Estimates, from a fitted model

For each compound: ML-estimated unit-cell parameter a [ångströms]; ML-estimated thermal conductivity [W/(m K)]; ML-estimated highest optical mode frequency [cm⁻¹]; ML-estimated melting point [K]; ML-estimated enthalpy of formation [eV/at.]
Mg0.34Ni2.66 (Fd-3m) | 7.43 71 326 1600 -0.10
Ir0.58Rh0.36Se1.92S0.08 (Pa-3) | 6.98 2.73 300 1400 -0.44
CuIn9Ni2 (P6/mmm) | 7.78 39.9 202 720 -0.13
Li3TlF6 (Fd-3) | 7.50 2.00 551 890 -2.67
CrCuRh6 (Pm-3m) | 3.855 48.9 256 1700 -0.05
Ca2InGe2 (P4/mbm) | 7.88 14.0 244 1200 -0.58
KRb2PO4 (I-42m) | 7.95 1.02 1016 1200 -2.48
MnCPt (F-43m) | 4.674 10.1 754 1500 -0.07
CeCu1.11As1.8Ga0.2 (P4/nmm) | 4.869 1.90 236 1500 -0.91
ZrO0.12Se1.88 (P-3m1) | 3.818 4.64 322 1600 -1.61
SrSnN2 (Fm-3m) | 4.578 7.3 565 1700 -0.54
CaH4N2 (I41/acd) | 6.300 5.2 3587 760 -0.58
Sr2GeAs2 (P4_2/mbc) | 10.15 1.37 235 1400 -0.98
CeRhIn4.4Sn0.6 (P4/mmm) | 4.707 25.5 200 1300 -0.55
La2OsC2 (I4/mmm) | 5.448 3.62 832 2000 -0.43
LaCuAs0.71Se0.29O (P4/nmm) | 4.032 2.43 408 1700 -2.02